Estimated by a model fitted to DFT

Task: estimate the ML-estimated r²SCAN+rVV10 result for the cubic PtP$_2$(100)/tetragonal AlGaAs$_2$(001) [zincblende (100)] interface.
Answer: work per unit area to separate the interface into two free surfaces 1.51 J m⁻²

Q: What does ML-estimated r²SCAN+rVV10 give for the monoclinic TaSe$_3$(001)/cubic ScPt$_3$(100) interface?
A: The work per unit area to separate the interface into two free surfaces is 1.95 J m⁻².

Q: What does ML-estimated r²SCAN+rVV10 give for Fe(110) deposited on HfO$_2$(110) (polar orthorhombic hafnia structure) (remark: this method failed a lab check: a work of adhesion's change between two substrates)?
A: The reversible work per unit area to separate the interface into two free surfaces is 2.2 J m⁻².

Task: estimate the ML-estimated r²SCAN+rVV10 result for the tetragonal Nb$_5$Se$_4$(110)/cubic ZrIr$_3$(100) interface.
Answer: work per unit area to separate the interface into two free surfaces 2.77 J m⁻²

Task: estimate the ML-estimated r²SCAN+rVV10 result for the monoclinic Ni$_3$Sn$_4$(100)/CsCl-type NdCd(110) interface.
Answer: work per unit area to separate the interface into two free surfaces 2.63 J m⁻²

Task: estimate the ML-estimated r²SCAN+rVV10 result for P6/mmm LaZn5(11-21) on Pm-3n Mo3Ga(110).
Answer: work per unit area to separate the interface into two free surfaces 3.49 J m⁻²

Q: What does ML-estimated r²SCAN+rVV10 give for the tetragonal MoO$_2$(100)/tetragonal La$_2$O$_2$Te(101) interface (remark: this method failed a lab check: work of separation)?
A: The work per unit area to separate the interface into two free surfaces is 0.95 J m⁻².

Q: What does ML-estimated r²SCAN+rVV10 give for the bcc Nb(110)/rhombohedral RbDyO$_2$(10$\bar{1}$4) interface (remark: this method failed a lab check: work of separation)?
A: The work per unit area to separate the interface into two free surfaces is 1.43 J m⁻².

Task: estimate the ML-estimated r²SCAN+rVV10 result for the α-Pt$_2$Si(100)/hexagonal VB$_2$(10$\bar{1}$2) interface.
Answer: work per unit area to separate the interface into two free surfaces 3.39 J m⁻²

Task: estimate the ML-estimated r²SCAN+rVV10 result for the hexagonal Ti$_2$InN(0001)/orthorhombic BaPd(010) interface.
Answer: work per unit area to separate the interface into two free surfaces 1.46 J m⁻²

Task: estimate the ML-estimated r²SCAN+rVV10 result for the tetragonal Ti$_2$N(111)/fcc Al(100) interface.
Answer: work per unit area to separate the interface into two free surfaces 3.4 J m⁻²

Task: estimate the ML-estimated r²SCAN+rVV10 result for the monoclinic LaVO$_4$(001)/MoSi2-type OsAl$_2$(001) interface.
Answer: work per unit area to separate the interface into two free surfaces 2.33 J m⁻²

Task: estimate the ML-estimated r²SCAN+rVV10 result for I-43m Pd16S7(110) on P4/mmm CoPt(100).
Answer: work per unit area to separate the interface into two free surfaces 3.31 J m⁻²

Q: What does ML-estimated r²SCAN+rVV10 give for the orthorhombic Ca$_2$SiO$_4$(010)/rhombohedral InF$_3$(01$\bar{1}$2) interface?
A: The work per unit area to separate the interface into two free surfaces is 1.99 J m⁻².

Task: estimate the ML-estimated r²SCAN+rVV10 result for the orthorhombic Y$_3$Ge$_4$(001)/cubic TaC(100) interface.
Answer: work per unit area to separate the interface into two free surfaces 1.55 J m⁻²

Q: What does ML-estimated r²SCAN+rVV10 give for the bcc W(110)/orthorhombic FeAl$_3$Si$_2$(100) interface?
A: The work per unit area to separate the interface into two free surfaces is 3.92 J m⁻².

Q: What does ML-estimated r²SCAN+rVV10 give for the tetragonal Nb$_3$Si(100)/tetragonal TiAl(101) interface?
A: The work per unit area to separate the interface into two free surfaces is 3.59 J m⁻².

Task: estimate the ML-estimated r²SCAN+rVV10 result for the fcc Ni(111)/cubic AuZn(111) interface.
Answer: work per unit area to separate the interface into two free surfaces 3.06 J m⁻²

Q: What does ML-estimated r²SCAN+rVV10 give for Cmcm NiB(010) on P63/m LaBr3(11-20) (remark: this method failed a lab check: work of separation)?
A: The work per unit area to separate the interface into two free surfaces is 0.34 J m⁻².

Task: estimate the ML-estimated r²SCAN+rVV10 result for the monoclinic TaAs$_2$(20$\bar{1}$)/tetragonal InGaAs$_2$(100) [zincblende (110)] interface (remark: this method failed a lab check: work of separation).
Answer: work per unit area to separate the interface into two free surfaces 1.02 J m⁻²

Task: estimate the ML-estimated r²SCAN+rVV10 result for Ti(0001) deposited on MgWO$_4$(010) (wolframite type) (remark: this method failed a lab check: a work of adhesion's change between two substrates).
Answer: reversible work per unit area to separate the interface into two free surfaces 3.25 J m⁻²

Task: estimate the ML-estimated r²SCAN+rVV10 result for the cubic CsPbCl$_3$(110)/monoclinic Ga$_2$O$_3$(100) interface.
Answer: work per unit area to separate the interface into two free surfaces 0.3 J m⁻²

Q: What does ML-estimated r²SCAN+rVV10 give for Ba(110) deposited on LaScO$_3$(100) (orthorhombic perovskite type) (remark: this method failed a lab check: a work of adhesion's change between two substrates)?
A: The reversible work per unit area to separate the interface into two free surfaces is 0.84 J m⁻².

Task: estimate the ML-estimated r²SCAN+rVV10 result for the hexagonal Cd(10$\bar{1}$1)/B$_{27}$-TiB(001) interface.
Answer: work per unit area to separate the interface into two free surfaces 2.59 J m⁻²